# A fitted model's guesses for materials that may not exist (not calculations)

We ran ML-revTPSS on eta-carbide-type Hf4Co2N and found that its formation energy from the elements is -0.8 eV atom⁻¹.

When a Lu3Ir gate electrode on SiO2 is calculated with ML-r²SCAN (remark: a learned potential made the glass), the rigid work of separation is 2.7 J/m².